Approximate values from a learned model for materials that may not exist

We ran ML-r2SCAN+rVV10 on a-TeO2-Nb2O5-TiO2 (21.2 mol% Nb2O5 and 15.8 mol% TiO2, balance TeO2) (remark: a learned potential made the glass) and found that its bond length averaged over all bonds is 1.955 Å.

When tetragonal SrCaN (space group No. 116) is calculated with ML-r2SCAN+rVV10, the interband contribution to ε2 at 0.5 eV is 2.67.